# Properties predicted by machine learning for known or invented materials (not first-principles results)

Calculations on amorphous SiO2/HfO2 with an oxide layer of 50% Ga and 50% Sc with ML-r2SCAN (remark: a learned potential made the glass; this method failed a lab check; the HfO2 is largely crystalline) yield a threshold shift of -0.034 V.